Estimated by a model fitted to DFT

We ran ML-estimated HSE06 on Si on Zr's site next to Zn on Zr's site in monoclinic ZrO2 in P21/c and found that its pair binding energy (isolated defects minus complex) for neutral defects is 1.01 eV.
We ran surrogate r2SCAN on Re migration by the interstitial mechanism in HfO2 in Pca21 (polar orthorhombic, charge +1) and found that its migration barrier is 2.69 eV.